Neural-network predictions for real and hypothetical materials (not simulated directly).

We ran ML-r²SCAN+rVV10 on amorphous Nb-doped Ta2O5 (22 cation % Nb) (remark: a learned potential made the glass) and found that its volumetric mass density is 6.7 g/cm³.
When amorphous Zr0.61Ti0.26Hf0.13O2 is calculated with ML-r²SCAN+rVV10 (remark: a learned potential made the glass), the volumetric mass density is 5.7 g/cm³.
When amorphous Sr0.6W0.22Li0.18O1.35 is calculated with ML-r²SCAN+rVV10 (remark: a learned potential made the glass), the volumetric mass density is 5.1 g/cm³.
We ran ML-DFT-r2SCAN on amorphous Mg0.51Nb0.49 (remark: a learned potential made the glass) and found that its volumetric mass density is 4.6 g/cm³.
When amorphous Ti0.4Y0.37Hf0.23 is calculated with ML-DFT-r2SCAN (remark: a learned potential made the glass), the volumetric mass density is 6.4 g/cm³.
We ran ML-r²SCAN+rVV10 on amorphous Co71Ti17Si12 oxide (remark: a learned potential made the glass) and found that its volumetric mass density is 4.7 g/cm³.
We ran ML-r²SCAN+rVV10 on amorphous Hf0.61W0.39O2.39 (remark: a learned potential made the glass) and found that its volumetric mass density is 7.5 g/cm³.
When amorphous Ge0.28Se0.46S0.26 is calculated with ML-r²SCAN+rVV10 (remark: a learned potential made the glass), the volumetric mass density is 3.6 g/cm³.
We ran ML-r²SCAN+rVV10 on amorphous Sn64Al21Si15 oxide (remark: a learned potential made the glass) and found that its volumetric mass density is 5.4 g/cm³.
When amorphous Ga5Se67Te28 is calculated with ML-r²SCAN+rVV10 (remark: a learned potential made the glass), the volumetric mass density is 4.8 g/cm³.
We ran ML-r²SCAN+rVV10 on amorphous Si0.25Te0.35S0.4 (remark: a learned potential made the glass) and found that its volumetric mass density is 3.3 g/cm³.
When amorphous Zr40Co25Ti19Sn16 is calculated with ML-DFT-r2SCAN (remark: a learned potential made the glass), the volumetric mass density is 6.9 g/cm³.
When amorphous Nb0.46La0.29Ca0.13Ti0.12O1.955 is calculated with ML-r²SCAN+rVV10 (remark: a learned potential made the glass), the volumetric mass density is 5.0 g/cm³.
When amorphous Al0.66Ta0.34O1.84 is calculated with ML-r²SCAN+rVV10 (remark: a learned potential made the glass), the volumetric mass density is 5.3 g/cm³.
We ran ML-r²SCAN+rVV10 on amorphous Ti0.7Zr0.22Ta0.08O2.04 (remark: a learned potential made the glass) and found that its volumetric mass density is 4.7 g/cm³.
When amorphous Zr0.65Al0.26Si0.09O1.87 is calculated with ML-r²SCAN+rVV10 (remark: a learned potential made the glass), the volumetric mass density is 4.7 g/cm³.
We ran ML-r²SCAN+rVV10 on amorphous Te0.51In0.49O1.755 (remark: a learned potential made the glass) and found that its volumetric mass density is 6.0 g/cm³.
We ran ML-r²SCAN+rVV10 on amorphous HfSiScOxNy (Hf:Si:Sc = 45:44:11, O:N = 72:28) (remark: a learned potential made the glass) and found that its volumetric mass density is 6.1 g/cm³.
We ran ML-r²SCAN+rVV10 on amorphous HfZrOxNy (Hf:Zr = 57:43, O:N = 51:49) (remark: a learned potential made the glass) and found that its volumetric mass density is 8.1 g/cm³.
When amorphous BAlPOxNy (B:Al:P = 48:48:4, O:N = 84:16) is calculated with ML-r²SCAN+rVV10 (remark: a learned potential made the glass), the volumetric mass density is 2.5 g/cm³.
When amorphous Ti0.39In0.33Ga0.28O1.695 is calculated with ML-r²SCAN+rVV10 (remark: a learned potential made the glass), the volumetric mass density is 5.3 g/cm³.
We ran ML-r²SCAN+rVV10 on amorphous La0.42Zr0.4Ba0.18O1.61 (remark: a learned potential made the glass) and found that its volumetric mass density is 5.7 g/cm³.
We ran ML-r²SCAN+rVV10 on amorphous Zn0.58In0.35Si0.07O1.245 (remark: a learned potential made the glass) and found that its volumetric mass density is 5.9 g/cm³.
We ran ML-r²SCAN+rVV10 on amorphous Mo47Ga36Hf17 oxide (remark: a learned potential made the glass) and found that its volumetric mass density is 5.5 g/cm³.
When amorphous SiSrOxNy (Si:Sr = 51:49, O:N = 62:38) is calculated with ML-r²SCAN+rVV10 (remark: a learned potential made the glass), the volumetric mass density is 3.8 g/cm³.
We ran ML-DFT-r2SCAN on amorphous Ni61B24Co15 (remark: a learned potential made the glass) and found that its volumetric mass density is 8.3 g/cm³.
We ran ML-r²SCAN+rVV10 on amorphous Hf0.76Si0.19Bi0.05O1.975 (remark: a learned potential made the glass) and found that its volumetric mass density is 8.1 g/cm³.
When amorphous Zr0.63Si0.08N0.29 is calculated with ML-DFT-r2SCAN (remark: a learned potential made the glass), the volumetric mass density is 6.3 g/cm³.
When amorphous Ti0.54Al0.29Zr0.17 is calculated with ML-DFT-r2SCAN (remark: a learned potential made the glass), the volumetric mass density is 4.6 g/cm³.
When amorphous Al74Sr12Ti10Mg4 oxide is calculated with ML-r²SCAN+rVV10 (remark: a learned potential made the glass), the volumetric mass density is 3.4 g/cm³.
We ran ML-DFT-r2SCAN on amorphous Co0.37W0.2P0.43 (remark: a learned potential made the glass) and found that its volumetric mass density is 9.5 g/cm³.
We ran ML-r²SCAN+rVV10 on amorphous SiAlOxNy (Si:Al = 76:24, O:N = 36:64) (remark: a learned potential made the glass) and found that its volumetric mass density is 2.9 g/cm³.